VPd$_6$Ge$_2$ (space group P$\bar{6}$, hexagonal), (11$\bar{2}$1) face by ML-RPBE -> RPBE ΔE$_{ads}$(*O) -0.69 eV
WGe$_2$/GaN (000$\bar{1}$) stack by ML-r²SCAN -> interfacial energy 1.85 J m⁻²
Zn$_{0.5625}$Cd$_{0.4375}$S$_{0.125}$Se$_{0.875}$/Al$_{0.875}$Ga$_{0.125}$As$_{0.4375}$Sb$_{0.5625}$ heterojunction (substrate: GaAs$_{0.3125}$Sb$_{0.6875}$(001)) by ML-HSE06 + spin-orbit coupling (remark: this method failed a lab check) -> VBO (first layer − the second layer) -0.99 eV
Ni$_2$Fe$_2$TaPt (space group P$\bar{3}$m1, trigonal) by ML-r²SCAN -> bulk elastic modulus 209 GPa
YBi2MnO6 (space group P1) by ML-r²SCAN+U -> shear modulus of elasticity 37.8 GPa
ordered Y$_2$Mo$_{0.5}$W$_{0.5}$N$_4$ (space group Ama2, orthorhombic), $\mathrm{N_{i}}$ defect by ML-HSE (remark: further charges may be stable) -> acceptor ionization energy (0/1-) 1.68 eV
C$_7$H$_7$BO$_3$ (space group Cc, monoclinic), (010) face, from the bulk band edges by ML-r²SCAN -> ionization potential 5.81 eV
Sn$_9$Zr$_2$Lu$_4$Ca$_6$O$_{34}$ (space group C2/c, monoclinic) by ML-r²SCAN -> E$_{form}$ -2.76 eV/atom
RhC$_6$ (space group Cmmm, orthorhombic) by ML-r²SCAN -> room-temperature resistivity 11.4 μΩ-cm
ZnCuSiTe$_4$ (space group I$\bar{4}$, tetragonal) by ML-r²SCAN+rVV10 -> predicted VBM–CBM gap 0.00 eV
Tm$_7$Dy$_{14}$TeO$_2$ (space group Cmcm, orthorhombic), (021) face by ML-r²SCAN -> γ$_{surf}$ 1.06 J m⁻²
Bi$_2$Sc$_3$Y$_2$B$_3$S$_{15}$ (space group Pna2$_1$, orthorhombic) by ML-HSE -> predicted VBM–CBM gap 2.68 eV
non-crystalline Mo$_{0.58}$Cu$_{0.34}$O$_{0.08}$ (2.184 g/cm3) by ML-r²SCAN+rVV10 (remark: a learned potential made the glass) -> formation energy per atom (E$_{form}$) 0.22 eV/atom
bilayer CoBi2O3Br2 by ML-r²SCAN+rVV10 (remark: this method failed a lab check) -> reversible work of separation per unit interface area 0.312 J m⁻²
Zn$_2$PdMg$_3$ (space group P4/mmm, tetragonal), neutral $\mathrm{v_{Pd}}$ defect, μ_Pd at the Pd-rich limit by ML-r²SCAN -> E$_{form}$ 1.64 eV
Sn$_2$Mg$_6$Si (space group Immm, orthorhombic), at a temperature of 300 K by ML-r²SCAN -> lattice thermal conductivity κ$_{pure}$ of isotopically pure material 5.4 W m⁻¹ K⁻¹